Estimated by a model fitted to DFT

formula, functional, remark, W_sep [J m-2]
Ru(0001) on Ti-ended Ti5Si3(10−11) (Mn5Si3 structure), ML-predicted r2SCAN+rVV10, "this method has passed no lab check, and failed one on pairs that react", 4.86